Values estimated by a neural network for possibly hypothetical materials.

[ML-r2SCAN+rVV10] magnesium-tellurium-sulfur glass (39 at.% Mg, 22 at.% Te and 39 at.% S) (remark: a learned potential made the glass): mass per unit volume = 3.7 g/cc